melt-quenched amorphous SiNH (atomic ratio Si:N:H = 69:5:26, 2.162 g/cc) by ML-r2SCAN+rVV10 (remark: a learned potential made the glass) -> formation energy 0.13 eV atom⁻¹
Sn11H9ClCuP9 (P2_1/m) by ML-r2SCAN+rVV10 -> formation energy -0.07 eV atom⁻¹
scandium sesquitelluride (Sc2Te3) (R-3), (02-21) facet by ML-r2SCAN meta-GGA -> DFT-r2SCAN CH3 adsorption energy 0.83 eV
lanthanum dititanate (La2Ti2O7) (Cm), (100) facet by ML-r2SCAN meta-GGA -> surface energy 1.08 J m-2
cubic cesium lead chloride (100) on a tetragonal AlInP2 (100) [zincblende (110)] substrate by ML-r2SCAN+rVV10 with HSE06 band edges -> valence-band offset (CsPbCl3 minus AlInP2) -0.10 eV
D0a TaNi3 (010) deposited on cubic sodium chloride (100) by ML-r2SCAN+rVV10 (remark: this method failed a lab check) -> W_sep 0.81 J m-2
Y4Ag6Bi2WS14 (P1) by ML-HSEsol (remark: without LO-TO splitting) -> highest optical phonon frequency at Γ 355 1/cm
(112)-oriented ordered GeTe0.4S1.6 surface (P-4) by ML-r2SCAN meta-GGA -> IP 5.74 eV
Rb2SnAs2 (Ibam), As-site vacancy by ML-r2SCAN+rVV10 with HSE06 band edges (remark: further charges may be stable) -> (+/0) level relative to the valence band maximum 0.75 eV
NdOI (P4/nmm) by ML-r2SCAN+rVV10 -> formation energy -3.01 eV atom⁻¹
Sr2Ga2S5 (Pbca) by ML-HSE06 hybrid DFT -> estimated band gap Eg 3.68 eV
RuAl2Te4 (P-1), neutral Al-site vacancy, μ_Al at the Al-rich limit by ML-r2SCAN+rVV10 -> energy of formation 2.25 eV
orthorhombic titanium monosilicide (001)/cubic aluminum phosphide (110) interface by ML-r2SCAN+rVV10 with HSE06 band edges (remark: this method failed a lab check) -> Schottky barrier height for electrons 0.68 eV
Ce2Pd2In (P4/mbm) by ML-r2SCAN meta-GGA -> shear modulus 28.7 GPa
monolayer α-In2Se3 (octahedral In down) on Os(0001) by ML-r2SCAN+rVV10 -> work per unit area to rigidly separate the interface 2.54 J m-2
melt-quenched amorphous B0.39Mg0.22La0.21Nb0.18O1.57 by ML-r2SCAN with HSE06's shift (remark: a learned potential made the glass; this method failed a lab check) -> estimated Tauc gap 4.71 eV
Y26H32F2S2 (P-1) by ML-r2SCAN+rVV10 -> formation energy -0.95 eV atom⁻¹
wolframite nickel tungstate (010) on a rhombohedral boron (10-11) substrate by ML-r2SCAN+rVV10 with HSE06 band edges -> valence-band offset (NiWO4 minus B) -3.25 eV
C11H12N4O (P-1) by ML-r2SCAN meta-GGA -> hole effective mass 8.3 m0
Ba2GaGeN (P2_1/m), La atom occupying a Ba lattice site by ML-r2SCAN+rVV10 with HSE06 band edges (remark: further charges may be stable) -> (+/0) level relative to the valence band maximum 0.35 eV
Sc6Ga2S (Fm-3m), (111) surface by ML-r2SCAN+rVV10 -> vacuum work function 3.73 eV
trigonal CaCd2Sb2 (0001) on a rhombohedral indium monoselenide (0001) substrate by ML-r2SCAN+rVV10 with HSE06 band edges -> valence-band offset (CaCd2Sb2 minus InSe) 1.67 eV
(112)-oriented Y2NiZnSi2 surface (Pmm2) by ML-RPBE -> oxygen adsorption energy calculated with the RPBE functional -1.80 eV
Ba3Li6Mn2Sn4Se6S12 (P-1), absolute temperature 300 K by ML-r2SCAN+rVV10 -> lattice thermal conductivity without isotope scattering 1.06 W/mK